Surrogate-model predictions

ML-r2SCAN+rVV10 run on Fm-3m cobalt(110) deposited on Cmcm Fe3Al2Si4(010) finished: work per unit area to separate the interface into two free surfaces = 4.37 J m-2
ML-r2SCAN+rVV10 run on Fm-3m scandium monosulfide (100) deposited on Pnma trinickel boride (010) finished: work per unit area to separate the interface into two free surfaces = 2.73 J m-2
ML-r2SCAN+rVV10 run on Cu3Au(111)/C-terminated ditungsten carbide (110) (remark: this method has passed no lab check, and failed one on pairs that react) finished: reversible work per unit area to separate the interface into two free surfaces = 2.69 J m-2
ML-r2SCAN+rVV10 run on Pnnm bismuth oxysulfide (110) deposited on Pc Ag2ZnSiS4(010) finished: work per unit area to separate the interface into two free surfaces = 0.57 J m-2
ML-r2SCAN+rVV10 run on R-3m RbLuSe2(0001) deposited on P-3m1 SrMg2N2(0001) finished: work per unit area to separate the interface into two free surfaces = 0.19 J m-2
ML-r2SCAN+rVV10 run on Imm2 copper germanium telluride (010) deposited on F-43m gallium antimonide (100) (remark: this method failed a lab check: work of separation) finished: work per unit area to separate the interface into two free surfaces = 0.97 J m-2
ML-r2SCAN+rVV10 run on osmium(0001)/lithium gallate (100) (remark: this method failed a lab check: a work of adhesion's change between two substrates) finished: reversible work per unit area to separate the interface into two free surfaces = 2.02 J m-2
ML-r2SCAN+rVV10 run on P-3m1 Ni2In3(10-10) deposited on Im-3m vanadium(110) finished: work per unit area to separate the interface into two free surfaces = 3.65 J m-2
ML-r2SCAN+rVV10 run on Pmmn copper monotelluride (001) deposited on P-1 magnesium pyrovanadate (010) (remark: this method failed a lab check: work of separation) finished: work per unit area to separate the interface into two free surfaces = 0.32 J m-2
ML-r2SCAN+rVV10 run on Fm-3m sodium bromide (100) deposited on Fm-3m calcium sulfide (100) finished: work per unit area to separate the interface into two free surfaces = 0.74 J m-2
ML-r2SCAN+rVV10 run on Pm-3m LaPb3(111) deposited on Im-3m iron(110) finished: work per unit area to separate the interface into two free surfaces = 2.46 J m-2
ML-r2SCAN+rVV10 run on Imm2 copper germanium telluride (101) deposited on Pm-3n Mo3Ge(111) finished: work per unit area to separate the interface into two free surfaces = 3.3 J m-2
ML-r2SCAN+rVV10 run on Pnma PtSi(100) on Fd-3m Ti2C(111) finished: work per unit area to separate the interface into two free surfaces = 4.53 J m-2
ML-r2SCAN+rVV10 run on platinum(111)/magnesium silicon nitride (100) (remark: this method failed its lab check) finished: reversible work per unit area to separate the interface into two free surfaces = 2.5 J m-2
ML-r2SCAN+rVV10 run on P6_3/mmc ruthenium(10-10) deposited on I4/mcm pentatantalum trisilicide (110) finished: work per unit area to separate the interface into two free surfaces = 5.46 J m-2
ML-r2SCAN+rVV10 run on Fd-3m silicon(100) deposited on Fd-3m cobalt chromite (100) finished: work per unit area to separate the interface into two free surfaces = 3.12 J m-2
ML-r2SCAN+rVV10 run on Imm2 Cu2SnTe3(010) deposited on I4_1/amd hafnium silicate (100) (remark: this method failed a lab check: work of separation) finished: work per unit area to separate the interface into two free surfaces = 0.51 J m-2
ML-r2SCAN+rVV10 run on I4/mmm hafnium dihydride (101) deposited on R-3c chromia(01-12) (remark: this method failed a lab check: work of separation) finished: work per unit area to separate the interface into two free surfaces = 2.29 J m-2
ML-r2SCAN+rVV10 run on Pm-3m ZrRh3(111) deposited on P6_3/mmc hafnium(10-11) finished: work per unit area to separate the interface into two free surfaces = 4.91 J m-2
ML-r2SCAN+rVV10 run on P6_222 niobium digermanide (10-10) deposited on P4/mbm Mo3B2(201) finished: work per unit area to separate the interface into two free surfaces = 3.5 J m-2
ML-r2SCAN+rVV10 run on Pm-3n V3Si(110) on Fm-3m Rh2P(110) finished: work per unit area to separate the interface into two free surfaces = 4.64 J m-2
ML-r2SCAN+rVV10 run on Pm-3m ZrRh3(110) on P6/mmm YSi2(10-11) finished: work per unit area to separate the interface into two free surfaces = 4.36 J m-2
ML-r2SCAN+rVV10 run on P6/mmm vanadium diboride (10-11) deposited on Cmcm zirconium pentatelluride (010) finished: work per unit area to separate the interface into two free surfaces = 0.67 J m-2
ML-r2SCAN+rVV10 run on I-4 Zr3Te(100) deposited on Fd-3m cobalt aluminate (100) (remark: this method failed a lab check: work of separation) finished: work per unit area to separate the interface into two free surfaces = 2.99 J m-2